Rough figures, taken from calculations and perturbed at random

* monoclinic ZrO2, Al-Si pair (AlZr–SiZr): approximate HSE06 (remark: some electrons of Si_Zr(-2) may be the host's own) Eb (Fermi energy at the conduction band edge, energy released on pairing) -0.08 eV
* monoclinic HfO2, Lu-Y pair (LuHf–YHf): approximate HSE06 Eb (Lu_Hf′ + Y_Hf′ → (Lu_Hf-Y_Hf)′′, energy released on pairing) -0.3 eV
* ordered Hf0.5Zr0.5O2 (Pc), N-W pair (NO–WHf), ordered mixed crystal: approximate HSE06 (remark: a level of N_O–W_Hf may be missing) Eb (N_O′ + W_Hf′′ → (N_O-W_Hf)′′′, energy released on pairing) 0.03 eV
* c-Si, Se-Te pair (SeSi–TeSi): approximate HSE06 Eb (neutral defects, energy released on pairing) 1.73 eV
* 4H-SiC (P63mc), Al-C pair (AlSi–CSi): approximate HSE06 Eb (neutral defects, energy released on pairing) 0.35 eV
* zinc-blende Si0.5Ge0.5 (F-43m), P-vacancy pair (PSi–VSi), ordered mixed crystal: approximate HSE06 (remark: P_Si–v_Si(-2) can rearrange into a lower defect; P_Si–v_Si can rearrange into a lower defect; P_Si(+1) can rearrange into a lower defect) Eb (P_Si• + V_Si′′′ → (P_Si-V_Si)′′, energy released on pairing) 0.96 eV
* hexagonal La2O3 (P-3m1), Zr on La's site next to interstitial H: approximate HSE06 (remark: a level of Zr_La(0) may be missing) Eb (neutral defects, energy released on pairing) 3.62 eV
* α-quartz SiO2, oxygen–silicon divacancy (VO–VSi): approximate HSE06 (remark: a lower state of v_O–v_Si(+2) may be missing; v_O–v_Si(+2) may not be converged) Eb (Fermi energy at the valence band edge, energy released on pairing) 3.59 eV
* sinoite (Si2N2O), Al-Al pair (AlSi–AlSi): approximate HSE06 Eb (Al_Si× + Al_Si× → (Al_Si-Al_Si)×, energy released on pairing) 0.27 eV
* wurtzite GaN, Li-Si pair (LiGa–SiGa): approximate HSE06 Eb (Fermi energy at mid-gap, energy released on pairing) 1.02 eV
* zinc-blende ZnS, Na-vacancy pair (NaZn–VS): approximate HSE06 Eb (neutral defects, energy released on pairing) 2.31 eV
* zinc-blende ZnTe, N-N pair (NTe–NTe): approximate HSE06 (remark: the host may rearrange around N_Te–N_Te(+2)) Eb (N_Te′ + N_Te′ + 4 h⁺ → (N_Te-N_Te)••, energy released on pairing) 1.92 eV